Machine-learning estimates, not calculations

Formula & Space group & Case & Theory & Result \\
\hline
wurtzite GaN & P63mc & complex of Fe replacing a Ga atom and Mn replacing a Ga atom & estimated HSE06 & binding energy (positive if they attract) (Fe_Ga(0) + Mn_Ga(0) → Fe_Ga–Mn_Ga(0)) 0.22 eV \\
β-Si3N4 & - & C on N's site next to Ca on Si's site & estimated HSE06 & equilibrium binding energy at the valence band's top 2.55 eV \\
monoclinic ZrO2 & - & complex of the B_Zr substitutional defect and one Li atom in an interstitial position at nearest-neighbour separation & ML-predicted HSE06 & binding energy of the pair in charge state +3 0.8 eV \\
3C-SiC & - & 1NN complex of interstitial Fe with P on the C sublattice & ML-estimated HSE06 & association energy for P_C(+1) + Fe_i(+2) → P_C–Fe_i(+3) -0.84 eV \\
alpha-Al2O3 & - & nearest-neighbor pair of Zr replacing an Al atom and substitutional S on the O sublattice & estimated HSE06 & complex binding energy for total charge 0 0.31 eV \\
rutile GeO2 & - & Cd_Ge-Nb_Ge pair & surrogate HSE06 & reaction energy gain for Cd_Ge(-2) + Nb_Ge(+1) → Cd_Ge–Nb_Ge(-1) 1.17 eV \\
o-HfO2 & Pca21 & complex of N replacing an O atom and a vacancy on the O site & estimated HSE06 & binding energy for N_O(+1) + v_O(+2) → N_O–v_O(+3) 0.34 eV \\
cubic diamond (C) & - & Ga on C's site next to Mg on C's site & surrogate HSE06 & binding energy of the pair in charge state -1 3.91 eV \\